Estimates, from a fitted model

# ML-estimated ionization energy [electron volts]; ML-estimated high-frequency dielectric constant; ML-estimated melting temperature T_m [K]; ML-estimated polycrystalline bulk modulus [GPa]; ML-estimated static dielectric constant
CsLaO2 = 2.91 3.8 1900 67 19.6
Lu2Te3 = 5.22 9 1800 39.4 16.3
Rb3W2F9 = 4.61 2.2 920 30.4 6.0
ScISe = 6.24 5.8 1500 23.6 12.3
Zn1.6Sn0.4N2 = 5.52 6.5 1500 149 13.3
SrTi0.97Nb0.03O3 = 7.00 5.3 2300 172 321
Ba3Li3Eu2Cd4P7 = 3.48 10 1300 47.3 19.0